| Formula | Functional | Remark | Ev(BiAl₀.₅Sc₀.₅O₃) - Ev(PbHfO₃) [eV] |
|---|---|---|---|
| BiAl₀.₅Sc₀.₅O₃/PbHfO₃ heterostructure (substrate: BiAl₀.₅Sc₀.₅O₃(001)) | an ML model of a dielectric-dependent hybrid + spin-orbit coupling | this method failed a lab check | -0.08 |